Estimated by a model fitted to DFT

Compound; Method; Work of separation [J/m²]
cubic NiAl(110) on cubic BaNbO3(110); estimated r2SCAN+rVV10; 1.52
P63/mmc WSe2(0001) on R-3m RbSmO2(10-14); estimated r2SCAN+rVV10; 0.42